Approximate values from a learned model for known or invented materials.

crystal  space group  theory  m_h* [m_0]
Ra2Sr4Ta6O21  Pm  ML-r2SCAN+rVV10  3.23